ML estimates for known or invented materials.

1. amorphous P–Y–Zr–Sc–O (9.7 at.% P, 9 at.% Y, 7.9 at.% Zr, 7.9 at.% Sc and 65.5 at.% O): ML-r2SCAN+rVV10 (remark: a learned potential made the glass) density 4.3 g/cm³
2. amorphous In–Si–Mg–O (27 at.% In, 9.3 at.% Si, 2.3 at.% Mg and 61.4 at.% O): ML-r2SCAN+rVV10 (remark: a learned potential made the glass) density 5.7 g/cm³
3. amorphous SnNi (atomic ratio Sn:Ni = 78:22): ML-DFT (r2SCAN) (remark: a learned potential made the glass) density 6.8 g/cm³
4. amorphous AlZrW (atomic ratio Al:Zr:W = 42:32:26): ML-DFT (r2SCAN) (remark: a learned potential made the glass) density 8.0 g/cm³